Estimates from a network trained on simulations for possibly hypothetical materials.

Q: What does ML-DFT-r2SCAN give for Ge at infinite dilution in yttrium (Y) [Fm-3m, no. 225]?
A: The heat of solution ΔH_sol from the pure element is -1.40 eV.

Q: What does ML-DFT-r2SCAN give for ZrNi3 on 6H-SiC(000-1)?
A: The interfacial energy γ is 1.32 J/m².

Q: What does ML-r2SCAN+rVV10 give for Be (0001) on a Si-ended RuSi (111) substrate (remark: this method failed a lab check)?
A: The separation work is 2.67 J/m².

Task: estimate the ML-HSE06 + spin-orbit coupling result for the ZnTe₀.₅₆₂₅Se₀.₄₃₇₅/Ga₀.₉₃₇₅In₀.₀₆₂₅Sb interface, strained to InP (110) (remark: this method failed a lab check).
Answer: valence-band edge of the first layer above that of the second layer -1.31 eV

Task: estimate the ML-r2SCAN+rVV10 result for amorphous B₇₁H₉Si₂₀ (ρ = 1.640 g/cm³) (remark: a learned potential made the glass).
Answer: Young's modulus 96 GPa

Q: What does ML-r2SCAN+rVV10 with HSE06 band edges give for C2/m HgCdO2(100) on Pnnm CaCl2(010)?
A: The valence-band edge of the film above that of the substrate is 1.01 eV.

Q: What does ML-DFT-r2SCAN give for a Ti₃Cu₄/BAs (001) stack?
A: The interfacial energy γ is 0.20 J/m².

Task: estimate the ML-r2SCAN with hybrid band edges result for amorphous Sc0.6Sn0.4O1.7 on Si (remark: a learned potential made the glass; this method failed a lab check).
Answer: CBO (insulator relative to the semiconductor) 0.27 eV

Task: estimate the ML-DFT-HSE06 result for BiNiO₂Cl [Cc, no. 9].
Answer: predicted energy gap 3.65 eV

Task: estimate the ML-DFT-HSE06 result for the Ag self-interstitial (Agᵢ) in Sr₂Ag₂AsP [P-6m2, no. 187] (remark: further charges may be stable).
Answer: charge-state transition level (1−/0) referenced to the VBM 0.47 eV

Task: estimate the ML-HSE06 + spin-orbit coupling result for the Al₀.₆₈₇₅Ga₀.₃₁₂₅P₀.₆₂₅Sb₀.₃₇₅/In₀.₃₇₅Al₀.₀₆₂₅Ga₀.₅₆₂₅P interface, strained to GaAs₀.₇₅P₀.₂₅ (001) (remark: this method failed a lab check).
Answer: conduction-band edge of the second layer above that of the first layer 0.24 eV

Q: What does ML-DFT-r2SCAN give for a GdSi/Ge (111) stack?
A: The interfacial energy γ is -0.09 J/m².

Task: estimate the ML-r2SCAN+rVV10 with HSE06 band edges result for Os (0001) on a Si₂N₂O (110) substrate.
Answer: barrier height Φ_Bn 4.31 eV

Q: What does ML-r2SCAN+rVV10 give for bilayer SnTe (remark: this method failed a lab check)?
A: The work of adhesion (W_ad) is 0.387 J/m².

Q: What does ML-DFT-r2SCAN give for the La₃Au₅Pb(011) surface [Imma, no. 74]?
A: The surface energy per unit area is 0.80 J/m².

Q: What does ML-r2SCAN+rVV10 give for YbEuBeSb₄ [P-4m2, no. 115]?
A: The bulk modulus B is 53 GPa.

Task: estimate the ML-r2SCAN+rVV10 result for the (001) surface of ScCo3Si2 [C2/m].
Answer: work function φ 3.67 eV

Task: estimate the ML-r2SCAN+rVV10 with HSE06 band edges result for Co₂MnSi (111) (Fm-3m)/TlBiS₂ (0001) (R-3m) (remark: this method failed a lab check).
Answer: barrier height Φ_Bn -0.58 eV

Task: estimate the ML-DFT-r2SCAN result for Ag₂BAsS₄ [Pnma, no. 62].
Answer: hole mass 1.56 m₀

Task: estimate the ML-r2SCAN+rVV10 result for amorphous Zn40In37Ga12Si11 oxide (remark: a learned potential made the glass).
Answer: energy of formation ΔE_f -1.89 eV/atom

Task: estimate the ML-r2SCAN+U result for a neutral O vacancy defect (VO) in Ca₂Ti₁₃O₂₂ [P2₁, no. 4] (μ_O at the O-rich limit).
Answer: formation enthalpy 5.99 eV

Q: What does ML-DFT-r2SCAN give for the CaPtSi₂(110) surface [Cmcm, no. 63]?
A: The work function φ is 3.08 eV.

Task: estimate the ML model of the study of a defect (r2SCAN, against HSE06's band edges) result for an interstitial Rb atom (Rbᵢ) in RaSr₂CaTi₂O₈ [I4/m, no. 87] (remark: further charges may be stable).
Answer: defect formation energy E_f (E_F at midgap, most favorable chemical potentials) 4.01 eV

Q: What does ML-DFT-r2SCAN give for Sc₂MgPd₂ [P4/mbm, no. 127]?
A: The shear modulus of elasticity is 25.0 GPa.